Estimated by a model fitted to DFT

Crystal, Functional, Remark, Work of separation [J/m²]
Pm-3m LaCd (100)/P6422 tantalum disilicide (10-10) stack, surrogate r²SCAN+rVV10, -, 3.32
P6/mmm YCu5(10-10) on P-3m1 Pr2O2S(01-11), surrogate r²SCAN+rVV10, this method failed a lab check: work of separation, 1.22
P4/mcc tantalum tetratelluride (110)/Fm-3m Co2MnSi (110) stack, surrogate r²SCAN+rVV10, -, 1.58
Pm-3m LaPb3 (100)/P-3m1 Zr5Te6 (11-20) stack, surrogate r²SCAN+rVV10, -, 1.55